Estimates, from a fitted model

Recall that the ML-estimated band gap of SnS1.25Se0.75 is 1.94 eV.
fwiw the ML-estimated coefficient of thermal conductivity of Si0.98Ge0.02O2 is 6.3 W/(m K)
The ML-estimated bulk modulus of KSr(GeO3)2 [C2/c] takes the value 81 GPa.
Nd3Fe0.8Sc0.2O6 is described by an ML-estimated Poissons ratio of 0.31.